Machine-learning estimates, not calculations

We ran estimated r2SCAN+rVV10 on B2 thorium monotelluride (110) on a tetragonal molybdenum dioxide (001) substrate and found that its work of separation per unit area is 2.3 J/m².

We ran estimated r2SCAN+rVV10 on orthorhombic germanium selenide (001) on a rhombohedral lanthanum aluminate (10-14) substrate and found that its work of separation per unit area is 0.7 J/m².

When cubic lanthanum tristannide (110) on a trigonal silicon ditelluride (10-10) substrate is calculated with estimated r2SCAN+rVV10, the work of separation per unit area is 1.1 J/m².

When Nowotny–Juza lithium zinc nitride (110) on an orthorhombic Ca<sub>3</sub>VN<sub>3</sub>(001) substrate is calculated with estimated r2SCAN+rVV10, the work of separation per unit area is 1.5 J/m².

When orthorhombic V<sub>3</sub>B<sub>4</sub>(110) on a cotunnite-type barium hydride (001) substrate is calculated with estimated r2SCAN+rVV10 (remark: this method failed a lab check: work of separation), the work of separation per unit area is 1.9 J/m².

When P-Ti<sub>3</sub>AlC(100) on a cotunnite-type barium hydride (001) substrate is calculated with estimated r2SCAN+rVV10 (remark: this method failed a lab check: work of separation), the work of separation per unit area is 1.4 J/m².

We ran estimated r2SCAN+rVV10 on tetragonal tantalum arsenide (101) on a hexagonal Mo<sub>2</sub>GaC(10-10) substrate and found that its work of separation per unit area is 2.3 J/m².

We ran estimated r2SCAN+rVV10 on palladium monosilicide (011) covered by aluminum(111) (remark: this method has passed no lab check, and failed one on pairs that react) and found that its interface separation energy is 2.1 J/m².